Q: What does ML-r2SCAN meta-GGA give for the largely disordered BaTi/ZrO2 interface (remark: a learned potential made the glass; this method failed a lab check)?
A: The effective work function is 3.51 eV.

Q: What does ML-r2SCAN meta-GGA give for the La3Mg/HfO2 interface (remark: a learned potential made the glass; this method failed a lab check)?
A: The effective work function is 3.27 eV.

Q: What does ML-r2SCAN meta-GGA give for the Fe3Ca/HfSiO4 interface (remark: a learned potential made the glass; this method failed a lab check)?
A: The effective work function is 3.69 eV.

Task: estimate the ML-r2SCAN meta-GGA result for the IrZn/SiO2 interface (remark: a learned potential made the glass; this method failed a lab check).
Answer: effective work function 3.99 eV